Formula & Method & Remark & E [GPa] \\
\hline
amorphous Zr41N27Al22Y10 oxide & ML-r2SCAN+rVV10 & a learned potential made the glass & 117 \\
melt-quenched amorphous Zn54S46 & ML-r2SCAN+rVV10 & a learned potential made the glass & 56 \\
amorphous Si34Hf35Al19Lu12 oxide & ML-r2SCAN+rVV10 & a learned potential made the glass & 106 \\
melt-quenched amorphous 56.5TiO2–30.5ZrO2–13Ta2O5 (mol%) & ML-r2SCAN+rVV10 & a learned potential made the glass & 118 \\
melt-quenched amorphous Ge25Se53S22 & ML-r2SCAN+rVV10 & a learned potential made the glass & 12.7 \\
amorphous Zr38Al36Sr26 oxide & ML-r2SCAN+rVV10 & a learned potential made the glass & 100 \\
amorphous Ge30Sb21Se45S4 & ML-r2SCAN+rVV10 & a learned potential made the glass & 25.5 \\
melt-quenched amorphous 73.9B2O3–19.8SiO2–6.3Al2O3 (mol%) & ML-r2SCAN+rVV10 & a learned potential made the glass & 33.7 \\
melt-quenched amorphous N43H35Si22 (2.210 g/cm3) & ML-r2SCAN+rVV10 & a learned potential made the glass & 106 \\
amorphous Ga63Sc18Hf16Si3 oxide & ML-r2SCAN+rVV10 & a learned potential made the glass & 120 \\
melt-quenched amorphous Si64N12H10B14 (2.000 g/cm3) & ML-r2SCAN+rVV10 & a learned potential made the glass & 90 \\
amorphous Sn93In7 oxide & ML-r2SCAN+rVV10 & a learned potential made the glass & 127 \\
a-W52B31Mo17 & ML-r²SCAN & a learned potential made the glass; the modulus is about 15% above a fully relaxed glass's & 279 \\
melt-quenched amorphous 55.1MgO–24.6Ta2O5–10.9Ga2O3–9.4B2O3 (mol%) & ML-r2SCAN+rVV10 & a learned potential made the glass & 103 \\
melt-quenched amorphous Ge33B61P6 & ML-r²SCAN & a learned potential made the glass; the modulus is about 15% above a fully relaxed glass's & 134 \\
amorphous Si95H5 at 2.440 g/cm³ & ML-r2SCAN+rVV10 & a learned potential made the glass & 119 \\